Estimates for ideal, clean interfaces

[surrogate r2SCAN+rVV10] Rh (111)/Ru-terminated RuSi (111) (remark: this method has passed no lab check, and failed one on pairs that react): interfacial work of separation = 4.02 J m-2
[surrogate r2SCAN+rVV10] Fm-3m Co2MnGe(111) on Pm-3m LaPb3(100): interfacial work of separation = 2.66 J m-2